Neural-network predictions for known or invented materials.

Formula	Method	Remark	Schottky barrier to the conduction band [eV]
monolayer WS₂ in contact with Ir(100)	ML-r²SCAN+rVV10 with HSE06 band edges	this method failed a lab check	0.9
monolayer PtSe2 on ZrC(100)	ML-r²SCAN+rVV10 with HSE06 band edges	this method failed a lab check	0.5
monolayer MoSSe (S side down) in contact with As(01-12)	ML-r²SCAN+rVV10 with HSE06 band edges	this method failed a lab check	0.3
monolayer α-In₂Se₃ (tetrahedral In down) in contact with Ag(100)	ML-r²SCAN+rVV10 with HSE06 band edges	this method failed a lab check	0.1
monolayer ZrS₂ in contact with AuAl₂(111)	ML-r²SCAN+rVV10 with HSE06 band edges	this method failed a lab check	0.4
monolayer MoSe₂ in contact with Tl(10-10)	ML-r²SCAN+rVV10 with HSE06 band edges	this method failed a lab check	0.4
monolayer BiOCl on Au(100)	ML-r²SCAN+rVV10 with HSE06 band edges	this method failed a lab check	0.0
monolayer BiOCl on Co(10-10)	ML-r²SCAN+rVV10 with HSE06 band edges	this method failed a lab check	-0.4
monolayer BiOBr on As(0001)	ML-r²SCAN+rVV10 with HSE06 band edges	this method failed a lab check	-0.1
monolayer SnS in contact with Mg(10-10)	ML-r²SCAN+rVV10 with HSE06 band edges	this method failed a lab check	0.5
monolayer BiOI in contact with Au(100)	ML-r²SCAN+rVV10 with HSE06 band edges	this method failed a lab check	-0.3
monolayer GaTe in contact with TiN(100)	ML-r²SCAN+rVV10 with HSE06 band edges	this method failed a lab check	0.2
monolayer SnS₂ in contact with Pt₃Sn(111)	ML-r²SCAN+rVV10 with HSE06 band edges	this method failed a lab check	0.2
monolayer α-In₂Se₃ (tetrahedral In down) in contact with Pt₃Sn(111)	ML-r²SCAN+rVV10 with HSE06 band edges	this method failed a lab check	0.7
monolayer MoS₂ in contact with IrTe₂	ML-r²SCAN+rVV10 with HSE06 band edges	this method failed a lab check	0.8
monolayer ZrSe2 on Bi(0001)	ML-r²SCAN+rVV10 with HSE06 band edges	this method failed a lab check	0.2
monolayer BiOI on Sb(0001)	ML-r²SCAN+rVV10 with HSE06 band edges	this method failed a lab check	-0.3
monolayer MoSe₂ in contact with Cd(0001)	ML-r²SCAN+rVV10 with HSE06 band edges	this method failed a lab check	0.4
monolayer BiOCl on Tl(10-10)	ML-r²SCAN+rVV10 with HSE06 band edges	this method failed a lab check	-0.4
monolayer Bi₂Te₃ in contact with Ni(100)	ML-r²SCAN+rVV10 with HSE06 band edges	this method failed a lab check	-0.6
monolayer ZrNCl in contact with Ga(010)	ML-r²SCAN+rVV10 with HSE06 band edges	this method failed a lab check	0.2
monolayer GaSe on Sn(101)	ML-r²SCAN+rVV10 with HSE06 band edges	this method failed a lab check	0.8
monolayer SnS2 on Ru(10-11)	ML-r²SCAN+rVV10 with HSE06 band edges	this method failed a lab check	0.8
monolayer GeSe in contact with ZrSiTe	ML-r²SCAN+rVV10 with HSE06 band edges	this method failed a lab check	1.6